Machine-learning estimates, not calculations

When Ta migration by the vacancy mechanism in Al2O3 (C2/m) (θ-phase, on Al's site, paired with a vacancy of Al, charge -2) is calculated with surrogate r²SCAN, the migration barrier is 2.75 eV.
When Lu on Hf's site next to P on Hf's site in monoclinic HfO2 (P21/c) is calculated with surrogate HSE, the E_bind (neutral pair from neutral constituents, positive means attraction) is 4.27 eV.
When Cl on O's site next to Mo on Ga's site in β-Ga2O3 (C2/m) is calculated with estimated HSE, the E_bind (Cl_O• + Mo_Ga× ⇌ (Cl_O-Mo_Ga)•, positive means attraction) is 0.02 eV.
We ran ML-predicted HSE on a complex of a substitutional molybdenum impurity at the indium site and a substitutional carbon impurity at the indium site (Mo_In–C_In) in cubic In₂O₃ and found that its E_bind (C_In• + Mo_In•• ⇌ (C_In-Mo_In)•••, positive means attraction) is 0.34 eV.
When a complex of a vacancy on the carbon sublattice and a silicon-on-carbon antisite defect (V_C–Si_C) in 4H-CSi is calculated with ML-HSE (remark: shallow levels aren't counted), the trap level Et − Ev (2+/+) is 1.49 eV.
We ran ML-HSE on hafnium hopping between interstitial positions in wurtzite AlN (P6₃mc, #186) (charge state +2) and found that its migration barrier is 2.02 eV.
We ran surrogate HSE on a complex of a substitutional lithium impurity at the zirconium site and a substitutional copper impurity at the hafnium site (Li_Zr–Cu_Hf) in ordered Hf₀.₅Zr₀.₅O₂ (Pc, #7) (an ordered alloy) (remark: shallow levels aren't counted) and found that its trap level Et − Ev (0/-) is 1.01 eV.
When a complex of a substitutional tantalum impurity at the gallium site and an arsenic-on-gallium antisite defect (Ta_Ga–As_Ga) in cubic AsGa is calculated with ML-HSE, the E_bind (Fermi level in the middle of the gap, positive means attraction) is 0.16 eV.
We ran surrogate HSE on a complex of nickel at an interstitial site and a substitutional silicon impurity at the indium site (Niᵢ–Si_In) in zinc-blende InP (F4̄3m, #216) and found that its E_bind (Si_In• + Niᵢ• ⇌ (Si_In-Niᵢ)••, positive means attraction) is -0.24 eV.
We ran surrogate HSE on In on Zr's site next to Na on Zr's site in monoclinic ZrO2 (P21/c) (remark: shallow levels aren't counted) and found that its trap level Et − Ev (2-/4-) is 2.02 eV.
When Te on Si's site next to interstitial Cu in diamond cubic Si (Fd-3m) is calculated with surrogate HSE, the E_bind (Fermi level in the middle of the gap, positive means attraction) is -0.02 eV.
We ran ML-estimated HSE on Hf on Ge's site next to I on O's site in rutile GeO2 (P42/mnm) and found that its E_bind (neutral pair from neutral constituents, positive means attraction) is 0.05 eV.